Estimates, from a fitted model

For each compound: ML-estimated band gap [electron volts]; ML-estimated thermal conductivity [W/(m K)]; ML-estimated formation energy [eV/atom]; ML-estimated Debye temperature θ_D [kelvin]
SrSc2Se4 | 1.81 1.85 -2.04 273
InAs₀.₇₃P₀.₂₇ | 0.60 12.9 -0.32 255
Ag₀.₀₅Li₁.₉₅CdGeS₄ | 3.12 2.62 -0.98 300
Sm₂NiO₄ | 3.40 2.97 -3.02 389
Ba₁.₈Sr₀.₂MgSe₃ | 2.99 1.04 -2.03 219
K(AlO₃)₂ | 5.42 4.54 -2.12 527
Cs₄Ag₉(GaS₃)₄ | 2.52 0.324 -0.72 186
InSb2O4Cl | 2.79 1.85 -1.57 288